Surrogate-model predictions

surrogate HSE06 run on Sc2O3 (Ia-3), interstitial Br atoms, q = -1, bixbyite finished: activation energy for migration = 1.69 eV
surrogate HSE06 run on zinc-blende ZnS, As_S–V_S complex in the +1 charge state finished: migration energy = 1.82 eV
ML-r2SCAN run on Si3N4 (P63/m), interstitial Zr diffusion, β-phase, charge +4 finished: hopping barrier for long-range diffusion = 0.84 eV
estimated r2SCAN run on Ga2O3 (C2/m), interstitial N diffusion, β-phase, charge -3 finished: migration barrier = 1.47 eV
ML-estimated r2SCAN run on SnO2 (P42/mnm), interstitial Ge atoms [+2], rutile finished: diffusion barrier = 0.82 eV
ML-r2SCAN run on SiO2, diffusing Ga interstitials [+1], α-quartz finished: migration barrier = 0.45 eV
estimated r2SCAN run on ZnSe (F-43m), interstitial W atom, q = 0, zinc-blende finished: rate-limiting migration barrier = 1.14 eV
surrogate r2SCAN run on ZnO (P63mc), Ti migration by the interstitial mechanism, wurtzite, charge +2 finished: activation energy for migration = 1.09 eV
surrogate HSE06 run on Al2O3 (R-3c), C_int(0), corundum finished: migration barrier = 2.56 eV
ML-predicted r2SCAN run on monoclinic ZrO2, +1 state of mobile interstitial Pt finished: migration barrier = 2.62 eV
ML-predicted r2SCAN run on bixbyite In2O3, +2 state of Cr on interstitial sites finished: hopping barrier for long-range diffusion = 1.23 eV
estimated r2SCAN run on SiGe, I_int [+1], ordered zinc-blende finished: migration energy = 1.8 eV
ML-predicted r2SCAN run on Si (Fd-3m), vacancy-mediated Ca diffusion, diamond-cubic, on Si's site, paired with a vacancy of Si, charge -4 finished: migration barrier = 2.56 eV
ML-r2SCAN run on 3C-SiC, vacancy-assisted Mn on Si sites (with V_Si) [0] finished: activation energy for migration = 4.79 eV
ML-estimated r2SCAN run on bulk hexagonal BN, Se_N with a neighbouring V_N, q = +2 finished: kinetic barrier to long-range diffusion = 5.5 eV
surrogate HSE06 run on hexagonal La2O3, Pd interstitial, q = +2 finished: kinetic barrier to long-range diffusion = 1.58 eV
surrogate r2SCAN run on BeO (P63mc), chlorine hopping via vacancies, wurtzite, on O's site, paired with a vacancy of O, charge +1 finished: kinetic barrier to long-range diffusion = 5.67 eV
ML-estimated r2SCAN run on NiSi2 (Fm-3m), vacancy-mediated N diffusion, fluorite-type, on Ni's site, paired with a vacancy of Ni finished: hopping barrier for long-range diffusion = 2.61 eV
ML-r2SCAN run on bulk 2H-WS2, +1 state of mobile interstitial Cl finished: rate-limiting migration barrier = 0.88 eV
ML-predicted HSE06 run on HfO2, +2 state of O-site Te with an adjacent O vacancy, monoclinic finished: migration barrier = 2.98 eV
ML-r2SCAN run on GaAs (F-43m), Pd migration by the interstitial mechanism, zinc-blende, charge 0 finished: activation energy for migration = 0.36 eV
surrogate r2SCAN run on CaF2 (Fm-3m), As in interstitial configuration with charge -1, fluorite-type finished: energy barrier for diffusion (excluding formation) = 0.71 eV
ML-estimated r2SCAN run on Ti (P63/mmc), As migration by the vacancy mechanism, hcp, on Ti's site, paired with a vacancy of Ti finished: long-range migration barrier = 0.95 eV
ML-r2SCAN run on BAs, Cd substituting B and migrating via a B vacancy in charge state -2, zinc-blende finished: migration barrier = 3.68 eV